Values estimated by a neural network for possibly hypothetical materials (not calculations):

In2AlN3 in Cmc2_1
functional: ML-r2SCAN+rVV10, without spin-orbit coupling, over all directions
electron band mass: 0.175 m_e

Ca2RhIr3Ga4 in P-4m2
functional: ML-r2SCAN
ωp: 3.69 eV